Machine-learning estimates, not calculations

Pm-3m MgAu(110) grown on Cmcm InI(010) was studied in ML-estimated r2SCAN+rVV10 (remark: this method failed a lab check: work of separation), where its work of separation equals 0.75 J m-2.

P-6m2 MoP(10-10) on Pnnm CuSe2(101) was studied in ML-estimated r2SCAN+rVV10, where its work of separation equals 1.09 J m-2.

Fm-3m Rb2S(110) grown on Pnma La2TiO5(001) was studied in ML-estimated r2SCAN+rVV10, where its work of separation equals 0.98 J m-2.

P4/mmm BaNb4O6(100) grown on Pnma MoGe2(001) was studied in ML-estimated r2SCAN+rVV10, where its work of separation equals 2.97 J m-2.